Estimates for ideal, clean interfaces

ML-r²SCAN+rVV10 predicts that ZrSi(001) [Cmcm] covered by MoN(11-20) [P6_3mc] has an ideal work of separation of 3.84 J/m2. ML-r²SCAN+rVV10 predicts that AlB2(10-11) [P6/mmm] covered by C(0001) [P6_3/mmc] has an ideal work of separation of 0.38 J/m2. ML-r²SCAN+rVV10 gives Pb(001) on a LiCl(001) substrate (remark: this method failed a lab check: a work of adhesion's change between two substrates) an ideal work of separation of 0.27 J/m2. ML-r²SCAN+rVV10 predicts that Cu(111) on a Sr-ended SrZrO3(010) substrate (remark: this method failed a lab check: a work of adhesion's change between two substrates) has an ideal work of separation of 1.17 J/m2. ML-r²SCAN+rVV10 predicts that SrSnO3(010) [Pnma] covered by LaCd(100) [Pm-3m] (remark: this method failed a lab check: work of separation) has an ideal work of separation of 3.88 J/m2. ML-r²SCAN+rVV10 gives CaZrO3(010) [Pnma] covered by WC(10-10) [P-6m2] (remark: this method failed a lab check: work of separation) an ideal work of separation of 1.42 J/m2. ML-r²SCAN+rVV10 predicts that Fm-3m Co2MnSi(111) on Pnma PdGe(111) has an ideal work of separation of 3.69 J/m2. ML-r²SCAN+rVV10 predicts that FeSi(110) [P2_13] covered by PtIn2(110) [Fm-3m] (remark: this method failed a lab check: work of separation) has an ideal work of separation of 2.94 J/m2. ML-r²SCAN+rVV10 predicts that BaTe(100) [Fm-3m] covered by MoSi2(001) [I4/mmm] (remark: this method failed a lab check: work of separation) has an ideal work of separation of 0.85 J/m2. ML-r²SCAN+rVV10 gives LaBi(100) [Fm-3m] covered by Nb4N5(001) [I4/m] an ideal work of separation of 1.61 J/m2. ML-r²SCAN+rVV10 predicts that PbBr2(001) [Pnma] covered by CrB4(001) [Pnnm] (remark: this method failed a lab check: work of separation) has an ideal work of separation of 0.79 J/m2. ML-r²SCAN+rVV10 gives AlPO4(0001) [P3_121] covered by Sr(10-10) [P6_3/mmc] (remark: this method failed a lab check: work of separation) an ideal work of separation of 2.26 J/m2. ML-r²SCAN+rVV10 predicts that Pna21 ZnSiN2(010) on Pnma Cd2GeAs4(001) has an ideal work of separation of 0.86 J/m2. ML-r²SCAN+rVV10 predicts that HfH2(112) [I4/mmm] covered by PdCoO2(0001) [R-3m] has an ideal work of separation of 4.71 J/m2. ML-r²SCAN+rVV10 predicts that TiC(100) [Fm-3m] covered by CrO2(110) [P4_2/mnm] has an ideal work of separation of 3.02 J/m2. ML-r²SCAN+rVV10 gives MoP(10-10) [P-6m2] covered by NdCd(100) [Pm-3m] an ideal work of separation of 2.64 J/m2. ML-r²SCAN+rVV10 gives Ba2BiSbO6(01-12) [R-3] covered by ThGe(100) [Fm-3m] (remark: this method failed a lab check: work of separation) an ideal work of separation of 1.21 J/m2. ML-r²SCAN+rVV10 gives LaYO3(110) [Pnma] covered by Pd4Se(100) [P-42_1c] (remark: this method failed a lab check: work of separation) an ideal work of separation of 1.46 J/m2. ML-r²SCAN+rVV10 gives LaMg2(110) [Fd-3m] covered by ZrRu(110) [Pm-3m] an ideal work of separation of 2.6 J/m2. ML-r²SCAN+rVV10 gives I4/m Nb5Se4(100) on R-3c GaF3(10-14) (remark: this method failed a lab check: work of separation) an ideal work of separation of 1.13 J/m2. ML-r²SCAN+rVV10 predicts that PbTi3O7(001) [P2_1/m] covered by ZrO2(100) [Pca2_1] has an ideal work of separation of 1.61 J/m2. ML-r²SCAN+rVV10 gives Cmcm Pd3Te2(010) on Fm-3m ScS(100) an ideal work of separation of 1.39 J/m2. ML-r²SCAN+rVV10 gives PdSi(101) [Pnma] covered by Cr2AlC(0001) [P6_3/mmc] an ideal work of separation of 3.95 J/m2. ML-r²SCAN+rVV10 predicts that Ta(110) [Im-3m] covered by CuAu3(110) [Pm-3m] has an ideal work of separation of 4.11 J/m2.